Estimates, from a fitted model

For each compound: ML-estimated band gap [electron volts]; ML-estimated point of fusion [K]
Ba0.97Hg0.03Cl2: 7.09 1100
Ba2NdNbO5.3S0.7: 2.94 2100
RbZn$_{2}$BI$_{2}$O$_{3}$: 5.34 1100
Na$_{2}$Cd(SiSe$_{3}$)$_{2}$: 2.69 920
Na$_{2}$PTe$_{3}$: 1.62 790
Mg$_{0.9}$Ni$_{0.1}$O: 4.99 2600
Hg$_{2}$Si$_{3}$Se$_{3}$: 1.46 920
SrBr$_{6}$: 2.31 450
CeLa$_{0.95}$Sr$_{0.05}$O$_{3}$: 2.82 2400
Cd$_{0.2}$Mn$_{0.8}$Te [F-43m]: 1.98 1200
AgCuF3: 2.88 890
Sn$_{2}$MoO$_{5}$: 2.28 1100
SrCrSeO$_{6}$: 1.94 1400
CsLa$_{0.168}$Tl$_{0.672}$Cl$_{3}$: 2.66 760
Er0.7Tb0.3Ni0.96Sb: 0.17 1800
Ba$_{3}$As$_{1.6}$P$_{0.4}$O$_{8}$: 5.28 1800